Machine-learning estimates, not calculations

Crystal & Theory & Work of separation [J/m²] \\
\hline
MnSb(10-11) (P63/mmc)/NbB(111) (Cmcm) & ML-predicted r2SCAN+rVV10 & 2.84 \\